Surrogate-model predictions

ZrSiO4, I in interstitial configuration with charge +3, zircon-type by surrogate r2SCAN => rate-limiting migration barrier 1 eV
wurtzite AlN, complex of Zr at an Al site and a Be atom at an interstitial site by estimated HSE06 => energy lowering upon pairing, Zr_Al(+1) + Be_i(+2) → Zr_Al–Be_i(+3) -1 eV
SiC, interstitially diffusing As carrying total charge 0, 3C by ML-r2SCAN => activation energy for migration 1.73 eV
β-Si3N4, Nb_Si-P_N complex by estimated HSE06 (remark: shallow levels aren't counted) => 0/-1 level, VBM-referenced 3.93 eV
AlAs (F-43m), -3 state of N_int, zinc-blende by surrogate r2SCAN => kinetic barrier to long-range diffusion 1.77 eV
monoclinic ZrO2 (P21/c), nearest-neighbour configuration of P on the O sublattice and F on the O sublattice by ML-estimated HSE06 => equilibrium binding energy at mid-gap 0.45 eV
TiSi2 (Fddd), vacancy-mediated Re diffusion, C54, on Si's site, paired with a vacancy of Si by ML-predicted r2SCAN => long-range migration barrier 1.86 eV
zinc-blende GaAs, complex of the N_i defect and substitutional C on the As site at nearest-neighbour separation by estimated HSE06 => energy lowering upon pairing, C_As(-1) + N_i(-1) → C_As–N_i(-2) 0.17 eV
β-Ga2O3, one S atom in place of a host O atom directly beside Sb substituting for Ga by surrogate HSE06 => binding energy at E_F = the host's own trapped hole's level -2.25 eV
HfO2 (Pca21), Si at an O site next to a F atom at an interstitial site by ML-predicted HSE06 (remark: shallow levels aren't counted) => ε(+1/-1) referenced to the valence band edge 3.26 eV
ZrN (Fm-3m), B_int, rock-salt by ML-predicted r2SCAN => kinetic barrier to long-range diffusion 1.68 eV
crystalline InGaZnO4, with Ga and Zn ordered in rows, Nb in place of one Ga atom beside a Hf_In substitution by ML-HSE06 => E_B (neutral) -0.32 eV